Estimated by a model fitted to DFT

surrogate HSE06 hybrid DFT predicts that the complex formed by carbon incorporated on the fluorine sublattice and vanadium in an interstitial position in fluorite CaF2 (remark: shallow levels aren't counted) has a (+5/+4) thermodynamic transition level below the conduction band edge of 6.22 eV.

ML-estimated HSE06 hybrid DFT predicts that F on C's site next to F on C's site in 4H-SiC (space group P63mc) has a binding energy of the complex (> 0 is attractive) for F_C[-1] + F_C[0] → (F_C-F_C)[-1] of 2.27 eV.

ML-HSE06 hybrid DFT gives the complex formed by fluorine incorporated on the oxygen sublattice and tungsten incorporated on the zirconium sublattice in monoclinic ZrO2 (space group P21/c) a binding energy of the complex (> 0 is attractive) for F_O[+1] + W_Zr[+2] → (F_O-W_Zr)[+3] of -0.38 eV.

surrogate HSE06 hybrid DFT gives the complex formed by a substitutional indium atom and a substitutional palladium atom in Ge (remark: shallow levels aren't counted) a (-1/-2) thermodynamic transition level above the valence band edge of 0.75 eV.

ML-HSE06 hybrid DFT predicts that the complex formed by boron incorporated on the copper sublattice and yttrium incorporated on the copper sublattice in cuprite Cu2O has a binding energy of the complex (> 0 is attractive) for B_Cu[+1] + Y_Cu[+1] → (B_Cu-Y_Cu)[+2] of 0.49 eV.

ML-predicted HSE06 hybrid DFT gives the complex formed by a substitutional silver atom and iron in an interstitial position in Si (remark: shallow levels aren't counted) a (0/-1) thermodynamic transition level above the valence band edge of 0.71 eV.

ML-predicted HSE06 hybrid DFT gives the complex formed by carbon incorporated on the sulfur sublattice and iron in an interstitial position in zinc-blende ZnS (remark: shallow levels aren't counted) a (+1/0) thermodynamic transition level above the valence band edge of 0.74 eV.

surrogate HSE06 hybrid DFT predicts that the complex formed by manganese incorporated on the aluminum sublattice and zinc incorporated on the aluminum sublattice in alpha-Al2O3 has a binding energy of the complex (> 0 is attractive) for Fermi level at the conduction band minimum of -0.79 eV.

ML-predicted HSE06 hybrid DFT predicts that the complex formed by germanium incorporated on the zinc sublattice and silicon incorporated on the oxygen sublattice in ZnO (remark: shallow levels aren't counted) has a (+4/+2) thermodynamic transition level above the valence band edge of 0.06 eV.

ML-HSE06 hybrid DFT predicts that helium interstitial migration in bixbyite In2O3 (q = +2) has a migration barrier of 1.19 eV.

ML-estimated HSE06 hybrid DFT predicts that Cd migration by the interstitial mechanism in Si2N2O (space group Cmc21) (orthorhombic, charge 0) has a migration barrier of 0.55 eV.

ML-estimated HSE06 hybrid DFT gives the complex formed by cobalt in an interstitial position and oxygen in an interstitial position in cubic BN (space group F-43m) a binding energy of the complex (> 0 is attractive) for Co_i[+1] + O_i[0] → (Co_i-O_i)[+1] of 0.95 eV.